Estimates, from a fitted model

For each compound: ML-estimated highest phonon frequency [cm-1]; ML-estimated shear modulus [GPa]
Pd3Sn2S2, 310 28
SrSnF4, 460 20
SGeO4, 1100 16
FeH5CPBr2O2, 2800 9
Cs3Rb2CoBi9S17, 320 14
Mg2As0.83P1.17O7, 1200 60
CoRbSi2, 540 22
ZnFe4, 280 62
Ba4Ta2WO12, 910 57
Hg3WN4 (Pmn21), 890 29
KSi8, 500 53
KCdNi2P5O16, 1200 37
SrLaGaS4, 390 25
KGaH8N4, 3300 14
Zr(IO4)Cl, 850 19
Gd3AlC, 350 47